At the ML-DFT (r2SCAN) level, a-Zn0.62In0.38O1.19 (remark: a learned potential made the glass) shows a static relative permittivity of 14.1.
At the ML-DFT (r2SCAN) level, a-Ti0.47Si0.45Ta0.08O2.04 (remark: a learned potential made the glass) shows a static relative permittivity of 10.3.
At the ML-DFT (r2SCAN) level, amorphous Au64Zr22Si14 oxide (remark: a learned potential made the glass) shows a static relative permittivity of 14.7.
At the ML-DFT (r2SCAN) level, amorphous Ti75Ni25 oxide (remark: a learned potential made the glass) shows a static relative permittivity of 27.8.
At the ML-DFT (r2SCAN) level, a-SiBZrOxNy (Si:B:Zr = 61:31:8, O:N = 50:50) (remark: a learned potential made the glass) shows a static relative permittivity of 6.57.
At the ML-DFT (r2SCAN) level, amorphous Sn9Se91 (remark: a learned potential made the glass) shows a static relative permittivity of 9.2.
According to ML-DFT (r2SCAN), a-Al0.59Lu0.41O1.5 (remark: a learned potential made the glass) has a static relative permittivity of 11.1.
According to ML-DFT (r2SCAN), a-As32Ge18Se19Te31 (remark: a learned potential made the glass) has a static relative permittivity of 16.5.
At the ML-DFT (r2SCAN) level, amorphous As43Ge18Se39 (remark: a learned potential made the glass) shows a static relative permittivity of 11.9.
At the ML-DFT (r2SCAN) level, a-Zn0.49Sn0.31Ge0.2O1.51 (remark: a learned potential made the glass) shows a static relative permittivity of 13.0.
According to ML-DFT (r2SCAN), amorphous Al39Li28B20Si13 oxide (remark: a learned potential made the glass) has a static relative permittivity of 6.46.
At the ML-DFT (r2SCAN) level, a-W0.78Si0.22O2.78 (remark: a learned potential made the glass) shows a static relative permittivity of 9.2.
At the ML-DFT (r2SCAN) level, amorphous Cu46La24Mg17Al13 oxynitride with 12% N (remark: a learned potential made the glass) shows a static relative permittivity of 16.2.
At the ML-DFT (r2SCAN) level, amorphous Mo95Zr5 oxide (remark: a learned potential made the glass) shows a static relative permittivity of 13.6.
According to ML-DFT (r2SCAN), amorphous Sb69Al25Zn6 oxide (remark: a learned potential made the glass) has a static relative permittivity of 12.9.
At the ML-DFT (r2SCAN) level, amorphous Hf82Si18 oxide (remark: a learned potential made the glass) shows a static relative permittivity of 15.5.
At the ML-DFT (r2SCAN) level, a-Ge35Se41Te24 (remark: a learned potential made the glass) shows a static relative permittivity of 14.1.
At the ML-DFT (r2SCAN) level, a-La0.83Zr0.11Mg0.06O1.525 (remark: a learned potential made the glass) shows a static relative permittivity of 26.4.
At the ML-DFT (r2SCAN) level, amorphous Ni34Ga28In25W13 oxide (remark: a learned potential made the glass) shows a static relative permittivity of 13.5.
According to ML-DFT (r2SCAN), amorphous Co53Si47 oxynitride with 45% N (remark: a learned potential made the glass) has a static relative permittivity of 10.2.
At the ML-DFT (r2SCAN) level, a-Al0.7Y0.3O1.5 (remark: a learned potential made the glass) shows a static relative permittivity of 11.5.
According to ML-DFT (r2SCAN), a-Hf0.65Y0.35O1.825 (remark: a learned potential made the glass) has a static relative permittivity of 19.3.
According to ML-DFT (r2SCAN), a-Si0.57Al0.19B0.15W0.09O1.92 (remark: a learned potential made the glass) has a static relative permittivity of 4.54.
According to ML-DFT (r2SCAN), a-TaAlOxNy (Ta:Al = 52:48, O:N = 59:41) (remark: a learned potential made the glass) has a static relative permittivity of 16.8.